A fitted model's guesses for known or invented materials (not first-principles results):

[ML-DFT-r2SCAN] Sr3Bi2Sn2 (Immm): shear modulus = 16.8 GPa
[ML-r2SCAN+rVV10] Hg2SeBr2 (R-3m): bulk modulus = 25.4 GPa
[ML-HSE06 + spin-orbit coupling] Zn0.1875Cd0.8125S/Zn0.3125Mg0.6875Se on InP(001) (remark: this method failed a lab check): hole barrier from the first layer into the second = 0.00 eV
[ML-r2SCAN+rVV10 with HSE06 band edges] F-43m ZnTe(110) on I-42d CuGaSe2(110): valence offset (film less substrate) = 0.01 eV
[ML-r2SCAN+rVV10] NbWSeS3 (Pm): predicted band gap = 0.00 eV
[ML-r2SCAN with HSE06 band edges] BaCuScO3 (Cmcm), point defect Ba_Cu (remark: further charges may be stable): transition level above valence band (+1/0) = 2.92 eV
[ML-DFT-r2SCAN] TbMg2 (P6/mmm), Mg and Tb on each other's sites, charge: 0: energy to exchange two nearby atoms = 0.77 eV
[ML-DFT-r2SCAN] bcc Nb, isolated Sc solute atom: heat of solution from its element = 0.56 eV